All results below come from a machine-learned surrogate that estimates what the named method would give; none is a calculation or measurement. Some random noise has been added.

When an interface between amorphous Ga0.7La0.3O1.5 and Si(001) containing the Ni_i defect (remark: an idealized interface; a learned potential made the glass) is treated with estimated r2SCAN, the interface segregation energy is -0.1 eV.
Density functional theory with estimated r2SCAN puts the segregation energy for B substituting for Si at the interface between Ni2Si and SiGe(001) (remark: an idealized interface) at about -1.08 eV.
Density functional theory with estimated r2SCAN puts the dopant segregation energy (best interface site relative to the semiconductor interior, negative if the interface is preferred) for the C interstitial at the interface of Ge(001) with an overlayer of WSi2 (remark: an idealized interface) at about -2.41 eV.
[estimated r2SCAN] The segregation energy (negative when the best interface site is more stable than a site inside the semiconductor) for Ti at an interstitial site sitting between the WGe2 film and the Si(110) surface (remark: an idealized interface) is -1.6 eV.
For reference, the estimated r2SCAN best-site segregation energy for one Cr atom in an interstitial position at the interface that Si(001) forms with CaBi2 (relaxed from COD 7226121) (remark: an idealized interface) is about -0.85 eV.
